Predictions of a model fitted to DFT for real and hypothetical materials:

With ML-HSE, we obtain for Y3WN5 (P21/m) a predicted band gap of 2.32 eV.

With ML-r2SCAN+rVV10 with HSE06 band edges, we obtain for a film of Hf5Ge3(0001) on InSb(111)A (remark: this method failed a lab check) an electron barrier of -0.10 eV.

Calculations on a pair of Ca_Zn and Zn_Ca antisite defects in Ca4ZnSe5 (I4) (charge: 0) with ML-r²SCAN yield an energy to exchange two nearby atoms of -0.18 eV.

Calculations on the (001) face of K4AgF5 (P21) (from the bulk band edges) with ML-HSE yield an ionization energy of 5.22 eV.

Calculations on crystalline Tc3Mo on an a-Al2O3 substrate with ML-r²SCAN (remark: a learned potential made the glass) yield a unrelaxed work of separation of 2.08 J/m².

With ML-r2SCAN with HSE06 band edges, we obtain for HfGa3 on GaN(000-1) (remark: this method failed a lab check) an electron barrier of 0.72 eV.

Calculations on the (10-10) face of MgAs2O6 (P63/mcm) (from the bulk band edges) with ML-HSE yield an ionization energy of 10.00 eV.

Calculations on WS2(0001) on top of Ge2As2Te5(0001) with ML-r2SCAN+rVV10 with HSE06 band edges yield a valence offset (film less substrate) of -0.65 eV.

Calculations on the (10-10) surface of ZrTaGa (P63/mmc) with ML-r²SCAN yield a work function of 3.75 eV.

With ML-r2SCAN with HSE06 band edges, we obtain for Cl_O in SrY2Si3O10 (P-1) (optimal growth conditions for forming the defect) (remark: further charges may be stable) a formation energy with Fermi level in mid gap of 1.41 eV.

Calculations on the NaCl(100)/Rb2Se3(110) interface, coincidence cell 2 with ML-r2SCAN+rVV10 (remark: this method failed a lab check) yield a work of separation of 0.17 J/m².

Calculations on Hg2ZnSe2S (Cmc21) with ML-r2SCAN+rVV10 yield a bulk modulus of 61 GPa.